Surrogate-model predictions

Calculations on Ta4AlC3 (0001) grown on Rb2Te (111) with ML-predicted r2SCAN+rVV10 (remark: this method failed a lab check: work of separation) yield a work of separation of 0.96 J/m².